Estimates from a network trained on simulations for real and hypothetical materials (not first-principles results).

At the ML-r2SCAN meta-GGA level, a neutral C vacancy in Zr5NbC5 (space group C2/m) (C-rich) shows a defect formation energy of 1.43 eV.

At the ML-DFT (PBEsol) level, CaIn2Ge2 (space group P-3m1) shows a B<sub>0</sub> of 50.6 GPa.

At the ML-r2SCAN+rVV10 level, the AuIn<sub>2</sub>(111)–1L-MoTe<sub>2</sub> interface shows a W<sub>ad</sub> (unrelaxed) of 0.46 J/m^2.

According to ML-HSE06+SOC, the In<sub>0.1875</sub>Al<sub>0.125</sub>Ga<sub>0.6875</sub>As<sub>0.875</sub>Sb<sub>0.125</sub>/In<sub>0.25</sub>Ga<sub>0.75</sub>As<sub>0.8125</sub>P<sub>0.1875</sub> heterojunction grown on GaAs(001) (remark: this method failed a lab check) has a band offset VBM(In<sub>0.1875</sub>Al<sub>0.125</sub>Ga<sub>0.6875</sub>As<sub>0.875</sub>Sb<sub>0.125</sub>) − VBM(In<sub>0.25</sub>Ga<sub>0.75</sub>As<sub>0.8125</sub>P<sub>0.1875</sub>) of 0.23 eV.

According to ML-r2SCAN+rVV10, monoclinic NpY<sub>2</sub>Cs<sub>3</sub>S<sub>6</sub> (space group C2) has an electron effective mass m* of 0.56 mₑ.

At the ML-r2SCAN meta-GGA level, rhombohedral sodium iodate (space group R3m) shows a hole effective mass m<sub>h</sub>* of 1.23 mₑ.

According to ML-r2SCAN meta-GGA, GaAs(110) covered by CuGa<sub>2</sub> has an interfacial energy γ of 0.79 J/m^2.

At the ML-r2SCAN meta-GGA level, hexagonal Ga<sub>3</sub>PdCa<sub>3</sub>Ge<sub>2</sub> (space group P-62m) shows a modulus of rigidity (G) of 46.6 GPa.

At the ML-r2SCAN meta-GGA level, trigonal Ni<sub>2</sub>YTbGe<sub>2</sub> (space group P-3m1) shows a formation energy from the elements of -0.83 eV atom⁻¹.

According to ML-r2SCAN meta-GGA, a (100)-oriented surface of triclinic Zr<sub>2</sub>Fr<sub>4</sub>TeSe<sub>4</sub>O<sub>5</sub> (space group P-1) has a surface energy γ of 0.13 J/m^2.

According to an ML model of a dielectric-dependent hybrid+SOC, the AgNbO<sub>3</sub>/PbTiO<sub>3</sub> heterojunction grown on PbTiO<sub>3</sub>(001) (remark: this method failed a lab check) has a band offset CBM(PbTiO<sub>3</sub>) − CBM(AgNbO<sub>3</sub>) of 0.46 eV.

According to ML-r2SCAN on a learned potential's paths, interstitial Hf diffusion in monoclinic Au<sub>6</sub>ZrHf (space group C2/m) (path: the easiest) has a diffusion barrier of 1.14 eV.

According to ML-r2SCAN+rVV10 with HSE06 band edges, the Co(0001)–1L-MoS<sub>2</sub> interface (remark: this method failed a lab check) has a barrier height Φ<sub>Bn</sub> of 0.68 eV.

At the ML-r2SCAN meta-GGA level, a (100)-oriented surface of orthorhombic CrTlMnN<sub>2</sub> (space group Pmmm) shows a surface energy γ of 0.73 J/m^2.

At the ML-r2SCAN+rVV10 level, CsTlSnSeS2 (space group C2/m) shows an electron effective mass m* of 1.00 mₑ.

At the ML-r2SCAN meta-GGA level, tetragonal WTaAgKO<sub>6</sub> (space group P4bm) shows a formation energy from the elements of -2.28 eV atom⁻¹.

According to ML-r2SCAN with HSE06 band edges, a Ba dopant on a Cs site (Ba<sub>Cs</sub>) in orthorhombic NH<sub>4</sub>CsF<sub>2</sub> (space group Pnma) (remark: further charges may be stable) has a (+/0) level relative to the valence band maximum of 7.56 eV.

At the ML-r2SCAN meta-GGA level, gallium dissolved at low concentration in aluminum shows a heat of solution with respect to the pure elemental solute of 0.30 eV.

According to ML-r2SCAN+rVV10, Fm-3m Na<sub>2</sub>O(111) on top of P2<sub>1</sub>/m PbTi<sub>3</sub>O<sub>7</sub>(001) (remark: this method failed a lab check) has a work of separation of 1.38 J/m^2.

According to ML-r2SCAN meta-GGA, monoclinic Dy<sub>5</sub>AsSe<sub>5</sub> (space group C2/m) has a formation energy from the elements of -2.12 eV atom⁻¹.

According to ML-r2SCAN meta-GGA, monoclinic Ti<sub>6</sub>Ta<sub>2</sub>Mg<sub>5</sub>GeO<sub>24</sub> (space group P2<sub>1</sub>/m) (remark: without LO-TO splitting) has a highest phonon wavenumber at q = 0 (without LO–TO splitting) of 883 cm^-1.

According to ML-r2SCAN+rVV10 with HSE06 band edges, Cmcm AgCuS(010) contacted by P-3m1 SiTe<sub>2</sub>(01-11) (remark: this method failed a lab check) has a barrier height Φ<sub>Bn</sub> of 0.59 eV.

At the ML-r2SCAN+rVV10 level, NdTaSb2 (space group P4/nmm) shows a modulus of rigidity (G) of 43.1 GPa.

According to ML-r2SCAN+rVV10, a (11-20)-oriented surface of hexagonal magnesium telluride (space group P6<sub>3</sub>mc) has a surface energy γ of 0.43 J/m^2.

At the ML-HSE06 hybrid DFT level, monoclinic U<sub>2</sub>NdLiCs<sub>3</sub>TeSe<sub>6</sub> (space group C2) (remark: 4f levels left out) shows a predicted band gap of 1.58 eV.

At the ML-r2SCAN+rVV10 with HSE06 band edges level, P6<sub>3</sub>mc ZnO(11-20) grown on C2/m As<sub>2</sub>Te<sub>3</sub>(001) shows a band offset VBM(ZnO) − VBM(As<sub>2</sub>Te<sub>3</sub>) of -1.61 eV.

At the ML-r2SCAN meta-GGA level, a (01-11)-oriented surface of trigonal ZnBe<sub>3</sub>Mg<sub>12</sub>S<sub>16</sub> (space group P-3m1) shows a surface energy γ of 0.56 J/m^2.

According to ML-r2SCAN+rVV10, triclinic CaFeAsO<sub>4</sub>Cl<sub>2</sub> (space group P-1) has a formation energy from the elements of -1.96 eV atom⁻¹.

At the ML-r2SCAN+rVV10 level, the Pt(110)–1L-h-BN interface shows a W<sub>ad</sub> (unrelaxed) of 0.71 J/m^2.

At the ML-r2SCAN meta-GGA level, monoclinic Cr<sub>4</sub>HfC<sub>4</sub> (space group C2/m) shows an average linear thermal expansivity at T = 300 K of 5.5 10⁻⁶/K.

According to ML-r2SCAN meta-GGA, the (102) surface of Li3PS4 (space group I-42m) has an ionization potential of 6.01 eV.

According to ML-r2SCAN meta-GGA, the (011) surface of Dy3Ag6Mg5 (space group Immm) has a DFT-r2SCAN OOH adsorption energy of 1.43 eV.